About these data: all values are estimated by a machine-learned model of the named method and are neither calculated nor measured. Some random noise has been added.

Note on substitutional Cl on the Ge site and Pd on a host lattice site side by side in germanium: complex binding energy (sum of the two neutral formation energies minus that of the neutral pair) with estimated HSE06 is 1.7 eV.
We consider the F interstitial at the interface of Si(111) with an overlayer of TiB2 (AlB2 type) (remark: an idealized interface), for which the estimated r2SCAN segregation energy (final minus initial energy as the dopant leaves the semiconductor interior for the best interface site) is -1.1 eV.
At the estimated HSE06 level, the pair binding energy (neutral charge states, negative if unbound) for the Ge-on-Si substitution paired with Br on the Si sublattice at nearest-neighbour distance in Si (Fd-3m) is about 0.7 eV.
Next is one B atom in an interstitial position placed at the TaSi2-on-Ge(110) interface (remark: an idealized interface), where estimated r2SCAN puts the energy of segregation (dopant at the optimal interface site minus dopant in the semiconductor) at about -3.38 eV.
The table lists the estimated HSE06 binding energy (neutral pair relative to its separate neutral parts, positive if bound) for a complex of the Na_i defect and Sb on the Si sublattice at nearest-neighbour separation in Si (Fd-3m) as 0.71 eV.
For a defect pair in WSe2 (P63/mmc) with a single Cl interstitial next to substitutional Hf on the W site, the pairing energy (isolated neutral defects minus neutral pair, positive if bound) at the estimated HSE06 level of theory is 0.50 eV.
Density functional theory with estimated r2SCAN puts the relaxed separation energy per unit area for Sb(0001) deposited over S at a coverage of 0.62 ML on RuB2(110) (ruthenium diboride structure) (remark: not checked against measurements) at 0.1 J/m2.
Turning to the 1NN complex of a single W atom replacing Ge with one Cu atom in place of a host Si atom in SiGe, ordered as zinc blende (the real alloy is random) (remark: all defects neutral), the estimated HSE06 defect-pair binding energy amounts to 0.7 eV.
Method: estimated HSE06; property: binding energy (energy released when two neutral defects form a neutral pair); structure: an extra W atom between lattice sites and vanadium substituting for Ga in adjacent positions in the GaSb lattice; value: about 2.0 eV.
With exchange and correlation described by estimated r2SCAN, the segregation energy per dopant atom for an interstitial Na atom at the junction of Os (hcp) and Ge(111) (remark: an idealized interface) is -1.3 eV.
Estimated binding energy (energy released when two neutral defects form a neutral pair) for rutile TiO2 containing Se on the O sublattice and a single Au interstitial as nearest neighbours (estimated HSE06): 0.8 eV.
The short answer is that the estimated HSE06 binding energy (separated minus paired, all defects neutral) for one Zn atom in an interstitial position with Ca occupying one Sc site as its nearest neighbour in bixbyite Sc2O3 is about 5.5 eV.
In estimated HSE06, the binding energy (energy released when two neutral defects form a neutral pair) associated with substitutional H on the O site paired with the P_Ti substitutional defect at nearest-neighbour distance in rutile TiO2 is 2.6 eV.
Estimated r2SCAN puts the relaxed interfacial work of separation for a layer of NiAl(110) on a substrate of Al-ended 211 MAX-type Ti2AlC(0001) with N at 12.4 atoms per nm² sandwiched between them (remark: not checked against measurements) at about 1.8 J/m².
Using estimated r2SCAN, we find that the segregation energy (minimum dopant energy over interface sites minus its energy within the semiconductor) for Y on Si(111) with Se on a host lattice site at the interface (remark: an idealized interface) is about -4.8 eV.
The dopant segregation energy obtained with estimated r2SCAN for an interstitial Mo atom at the junction of AuCu3 (relaxed from COD 9013496) and Si(001) (remark: an idealized interface) is -1.2 eV.
This section concerns an extra Cr atom between lattice sites held at a complex of one vacancy and one Zn on adjoining lattice sites in germanium (remark: all defects neutral), whose interstitial-to-cluster binding energy in estimated HSE06 is about 2.6 eV.
